Surrogate-model predictions

At the ML-r²SCAN+rVV10 level, Be(0001)/rutile-type SiO₂(110) (remark: this method failed a lab check: a work of adhesion's change between two substrates) shows a reversible work per unit area to separate the interface into two free surfaces of 0.77 J m-2.
According to ML-r²SCAN+rVV10, orthorhombic Ir₂Si(100) on top of tetragonal SrWO₄(001) (remark: this method failed a lab check: work of separation) has a work per unit area to separate the interface into two free surfaces of 0.97 J m-2.
At the ML-r²SCAN+rVV10 level, Pt3Sn(111) on MoC(10−11) (tungsten carbide structure) (remark: this method has passed no lab check, and failed one on pairs that react) shows a reversible work per unit area to separate the interface into two free surfaces of 3.37 J m-2.
According to ML-r²SCAN+rVV10, Pm-3m Sr3SnO(110) on Fm-3m LiI(110) (remark: this method failed a lab check: work of separation) has a work per unit area to separate the interface into two free surfaces of 0.59 J m-2.
At the ML-r²SCAN+rVV10 level, cubic TlCl(110) on top of monoclinic Sr₂B₂O₅(001) shows a work per unit area to separate the interface into two free surfaces of 0.85 J m-2.
At the ML-r²SCAN+rVV10 level, tetragonal Ta₅Ge₃(101) on top of tetragonal Mo₅Si₃(101) shows a work per unit area to separate the interface into two free surfaces of 5.6 J m-2.
According to ML-r²SCAN+rVV10, Ta(110) on B2O3(01−11) (trigonal boria structure) (remark: this method failed a lab check: a work of adhesion's change between two substrates) has a reversible work per unit area to separate the interface into two free surfaces of 1.01 J m-2.
According to ML-r²SCAN+rVV10, cubic BaS(100) on top of cubic RbF(100) has a work per unit area to separate the interface into two free surfaces of 0.32 J m-2.
According to ML-r²SCAN+rVV10, trigonal La₂O₂Se(0001) on top of hexagonal LaSeF(0001) has a work per unit area to separate the interface into two free surfaces of 1.1 J m-2.
At the ML-r²SCAN+rVV10 level, hexagonal WC(101̄0) on top of trigonal Ac₂O₃(0001) (remark: this method failed a lab check: work of separation) shows a work per unit area to separate the interface into two free surfaces of 1.87 J m-2.
According to ML-r²SCAN+rVV10, rhombohedral TlSbTe₂(101̄4) on top of cubic PbTe(100) has a work per unit area to separate the interface into two free surfaces of 0.72 J m-2.
According to ML-r²SCAN+rVV10, cubic TbHg(111) on top of orthorhombic HfSi₂(001) has a work per unit area to separate the interface into two free surfaces of 2.5 J m-2.
According to ML-r²SCAN+rVV10, cubic CuS₂(100) on top of cubic V₃Sn(100) has a work per unit area to separate the interface into two free surfaces of 3.59 J m-2.
According to ML-r²SCAN+rVV10, Imma BaAg2(011) on P-3m1 SrMg2Sb2(10-11) (remark: this method failed a lab check: work of separation) has a work per unit area to separate the interface into two free surfaces of 0.73 J m-2.
According to ML-r²SCAN+rVV10, hexagonal Ti₅Si₃(0001) on top of hexagonal Pr(0001) has a work per unit area to separate the interface into two free surfaces of 2.64 J m-2.
According to ML-r²SCAN+rVV10, Li(110)/Sc-terminated ScB₂(0001) (remark: this method has passed no lab check, and failed one on pairs that react) has a reversible work per unit area to separate the interface into two free surfaces of 1.61 J m-2.
At the ML-r²SCAN+rVV10 level, R-3m RbLuSe2(11-20) on P63/mmc GaS(0001) shows a work per unit area to separate the interface into two free surfaces of 0.25 J m-2.
At the ML-r²SCAN+rVV10 level, P6/mmm MgB2(10-11) on Pna21 BeSiN2(100) (remark: this method failed a lab check: work of separation) shows a work per unit area to separate the interface into two free surfaces of 2.48 J m-2.
At the ML-r²SCAN+rVV10 level, hexagonal Os(0001) on top of orthorhombic W₂C(010) shows a work per unit area to separate the interface into two free surfaces of 5.66 J m-2.
At the ML-r²SCAN+rVV10 level, tetragonal AgGaTe₂(110) on top of TiO₂(100) [P4₂/mnm] shows a work per unit area to separate the interface into two free surfaces of 0.48 J m-2.
At the ML-r²SCAN+rVV10 level, orthorhombic Ti₆Ge₅(011) on top of rhombohedral Sr₂NBr(101̄4) (remark: this method failed a lab check: work of separation) shows a work per unit area to separate the interface into two free surfaces of 1.38 J m-2.
According to ML-r²SCAN+rVV10, cubic TiRu(110) on top of rhombohedral BiAlO₃(112̄0) (remark: this method failed a lab check: work of separation) has a work per unit area to separate the interface into two free surfaces of 3.73 J m-2.
According to ML-r²SCAN+rVV10, P42/mnm MnO2(110) on I-42d CuGaSe2(101) has a work per unit area to separate the interface into two free surfaces of 1.15 J m-2.
At the ML-r²SCAN+rVV10 level, Fm-3m NiSi2(111) on P2/c LuTaO4(010) (remark: this method failed a lab check: work of separation) shows a work per unit area to separate the interface into two free surfaces of 0.65 J m-2.
At the ML-r²SCAN+rVV10 level, hexagonal TaB₂(101̄2) on top of tetragonal HgCdTe₂(112) [zincblende (110)] (remark: this method failed a lab check: work of separation) shows a work per unit area to separate the interface into two free surfaces of 2 J m-2.
According to ML-r²SCAN+rVV10, Pm-3m YZn(110) on P63/mmc CaIn2P2(0001) (remark: this method failed a lab check: work of separation) has a work per unit area to separate the interface into two free surfaces of 2.38 J m-2.
At the ML-r²SCAN+rVV10 level, P4/mmm TiAl(101) on R-3m RbTmS2(10-14) (remark: this method failed a lab check: work of separation) shows a work per unit area to separate the interface into two free surfaces of 1.24 J m-2.
At the ML-r²SCAN+rVV10 level, cubic TiIr₃(111) on top of cubic Ta(111) shows a work per unit area to separate the interface into two free surfaces of 5.01 J m-2.
According to ML-r²SCAN+rVV10, orthorhombic Cu₃Al(001) on top of monoclinic SnNb₂O₆(100) (remark: this method failed a lab check: work of separation) has a work per unit area to separate the interface into two free surfaces of 0.73 J m-2.
According to ML-r²SCAN+rVV10, tetragonal Ag₂BaGeS₄(001) on top of tetragonal RuIn₃(001) has a work per unit area to separate the interface into two free surfaces of 1.02 J m-2.
At the ML-r²SCAN+rVV10 level, tetragonal CuMnAs(100) on top of tetragonal CoGa₃(001) shows a work per unit area to separate the interface into two free surfaces of 2.34 J m-2.
According to ML-r²SCAN+rVV10, Fm-3m Rb2TeCl6(111) on Pn-3m Cu2O(111) has a work per unit area to separate the interface into two free surfaces of 0.58 J m-2.